Values estimated by a neural network for materials that may not exist:

C2/c LaNbO4(010) on P63/mmc Nb2GaC(0001) / ML-r2SCAN+rVV10 (remark: this method failed a lab check) / W_sep: 2.35 J/m²
La₂O₂S(0001) on GaAs(110) / ML-r2SCAN+rVV10 (remark: this method failed a lab check) / W_sep: 0.76 J/m²
Pnma Ir3Si4(100) on F-43m SiC(100), fit 2 / ML-r2SCAN+rVV10 (remark: this method failed a lab check) / W_sep: 4.63 J/m²
La₂Si₂O₇(011) on trigonal Ti₂C(0001) / ML-r2SCAN+rVV10 (remark: this method failed a lab check) / W_sep: 1.75 J/m²
I4/mmm Pt2Si(100) on Pnnm FeP2(101) / ML-r2SCAN+rVV10 (remark: this method failed a lab check) / W_sep: 2.84 J/m²
hexagonal MoS₂(0001) on Ge(111), lattice match 2 / ML-r2SCAN+rVV10 (remark: this method failed a lab check) / W_sep: 0.48 J/m²
Aem2 Ta3S2(010) on P63/mmc WSe2(0001) / ML-r2SCAN+rVV10 (remark: this method failed a lab check) / W_sep: 0.26 J/m²
I4/mmm In(001) on I-42m Cu2CdGeSe4(103) / ML-r2SCAN+rVV10 (remark: this method failed a lab check) / W_sep: 0.79 J/m²
LiC(112) on cubic TaN(100) / ML-r2SCAN+rVV10 (remark: this method failed a lab check) / W_sep: 1.45 J/m²
Fdd2 Au2O3(010) on I-42d CuInSe2(101) / ML-r2SCAN+rVV10 (remark: this method failed a lab check) / W_sep: 1.90 J/m²
NiSb₂(101) on Ti(0001) / ML-r2SCAN+rVV10 (remark: this method failed a lab check) / W_sep: 3.06 J/m²
SrF₂(110) on BaMg₂Sb₂(10-11) / ML-r2SCAN+rVV10 (remark: this method failed a lab check) / W_sep: 0.68 J/m²
Fdd2 Y3Ge5(001) on Pbcn CaNb2O6(100) / ML-r2SCAN+rVV10 (remark: this method failed a lab check) / W_sep: 1.29 J/m²
WC(10-10) on LiF(100) / ML-r2SCAN+rVV10 (remark: this method failed a lab check) / W_sep: 0.38 J/m²
Fd-3m YRh2(111) on Fm-3m GeTe(100) / ML-r2SCAN+rVV10 (remark: this method failed a lab check) / W_sep: 2.58 J/m²
Al₆Ge₅(10-11) on CeO₂(110) / ML-r2SCAN+rVV10 (remark: this method failed a lab check) / W_sep: 2.55 J/m²
Zn₂SnO₄(100) [spinel (110)] on Co₂Si(001) / ML-r2SCAN+rVV10 (remark: this method failed a lab check) / W_sep: 2.27 J/m²
PrMg₂(111) on TiSi₂(010) (Fddd) / ML-r2SCAN+rVV10 (remark: this method failed a lab check) / W_sep: 2.42 J/m²
Co₂MnSi(110) on Ba₂ZnO₃(001), lattice match 3 / ML-r2SCAN+rVV10 (remark: this method failed a lab check) / W_sep: 1.21 J/m²
R-3m PtCoO2(01-12) on Pm-3m RuAl(110), fit 4 / ML-r2SCAN+rVV10 (remark: this method failed a lab check) / W_sep: 3.12 J/m²
NiSi₂(110) on trigonal Si₃N₄(10-10) / ML-r2SCAN+rVV10 (remark: this method failed a lab check) / W_sep: 2.00 J/m²
CaHBr(001) on SnO₂(100), lattice match 2 / ML-r2SCAN+rVV10 (remark: this method failed a lab check) / W_sep: 0.21 J/m²
P-4m2 AlGaAs2(001) [zincblende (100)] on F-43m TiNiSn(100) / ML-r2SCAN+rVV10 (remark: this method failed a lab check) / W_sep: 2.03 J/m²
InGaO₃(11-20) on MoN(10-11), lattice match 2 / ML-r2SCAN+rVV10 (remark: this method failed a lab check) / W_sep: 2.46 J/m²